Estimated by a model fitted to DFT

{"compound": "α-quartz SiO2", "system": "nearest-neighbor pair of a F interstitial and a vacancy on the O site", "method": "ML-predicted HSE06", "remark": "shallow levels aren't counted", "transition level above valence band (+1/-1) [eV]": 4.61}
{"compound": "orthorhombic Si2N2O", "system": "Zn replacing a Si atom next to a V_N vacancy", "method": "ML-HSE06", "remark": "shallow levels aren't counted", "transition level above valence band (0/-1) [eV]": 1.38}
{"compound": "polar orthorhombic HfO2", "system": "Ag_Hf-F_O pair", "method": "ML-predicted HSE06", "remark": "shallow levels aren't counted", "transition level above valence band (-2/-4) [eV]": 5.76}
{"compound": "theta-Al2O3", "system": "nearest-neighbor pair of S on the O site and a F atom occupying an O site", "method": "surrogate HSE06", "remark": "shallow levels aren't counted", "ε(+1/-1) above the valence band maximum [eV]": 5.83}
{"compound": "m-ZrO2", "system": "Te on O's site next to interstitial H", "method": "ML-predicted HSE06", "remark": "shallow levels aren't counted", "energy of the +3/+1 transition above the valence band top [eV]": 1.75}
{"compound": "InGaZnO4", "space_group": "P2/m", "system": "one Zr atom in place of a host Ga atom with the W_In substitutional defect as its nearest neighbour, an ordered alloy", "method": "surrogate HSE06", "remark": "shallow levels aren't counted", "+3/+2 level, VBM-referenced [eV]": 2.33}
{"compound": "diamond (C)", "system": "extra O atom between lattice sites adjacent to one Bi atom in place of a host C atom", "method": "estimated HSE06", "remark": "shallow levels aren't counted", "E(+1/-1) − E_VBM [eV]": 2.51}
{"compound": "4H-SiC", "system": "Be on Si's site next to interstitial N", "method": "surrogate HSE06", "remark": "shallow levels aren't counted", "-1/-2 level relative to the VBM [eV]": 2.58}